Properties predicted by machine learning.

formula & space group & system & functional & remark & result \\
\hline
Co3ZnGa2 & P4/mmm & (101) surface & ML-RPBE & - & E$_{ads}$(C) from RPBE 1.74 eV \\
InGaAs (In content 43.75%)/InAlAs (In content 43.75%) (substrate: Ge(110)) & - & - & ML-HSE06 + SOC & this method failed a lab check & ΔE$_c$ (In$_{0.4375}$Al$_{0.5625}$As relative to In$_{0.4375}$Ga$_{0.5625}$As) 0.34 eV \\
Mo$_2$NbTi$_2$As$_4$Se$_{18}$ & C2/m & - & ML-r2SCAN+rVV10 & without LO-TO splitting & highest phonon wavenumber at q = 0 (without LO–TO splitting) 320 1/cm \\
Ba$_{15}$Ti$_4$As & P4/mmm & paired Ti-on-As and As-on-Ti antisites, charge: 0 & ML-r²SCAN & - & energy required to interchange two atoms on nearby lattice sites 0.99 eV \\
VGe$_2$/InGaAs$_2$(001) interface & - & - & ML-r2SCAN with HSE06 band edges & this method failed a lab check & Φ$_{Bn}$ -0.07 eV \\
hexagonal Nb$_5$N$_6$(0001) on a tetragonal PbTiO$_3$(100) substrate & - & - & ML-r2SCAN+rVV10 with HSE06 band edges & this method failed a lab check & Φ$_{Bn}$ 0.11 eV \\
hexagonal VP(10-10)/cubic TiC(100) & - & - & ML-r2SCAN+rVV10 & this method failed a lab check & W$_{sep}$ 1.81 J/m^2 \\
amorphous Mg-Si-O-N (cation ratio Mg:Si = 69:31, N/(N+O) = 0.14) & - & - & an ML model of a learned potential & - & density 2.84 g/cm³ \\
YGa$_2$/Ga$_2$AsSb(001) interface & - & - & ML-r²SCAN & - & interface energy per unit area 0.29 J/m^2 \\
CuPtPdMg & Pmmm & - & ML-r²SCAN & - & bulk modulus B 154 GPa \\
amorphous Y52Si34Ta14 oxynitride with 25% N & - & - & ML-r²SCAN & a learned potential made the glass & estimated bandgap energy with band tails included 3.23 eV \\
orthorhombic TiGe$_2$(111) on a cubic CsH(100) substrate & - & - & ML-r2SCAN+rVV10 with HSE06 band edges & this method failed a lab check & Φ$_{Bn}$ 1.94 eV \\